Estimates for ideal, clean interfaces

crystal	method	remark	interfacial work of separation [J/m2]
Cu₂GeTe₃(121) grown on SnO₂(101)	ML-predicted r²SCAN+rVV10	this method failed a lab check: work of separation	1.1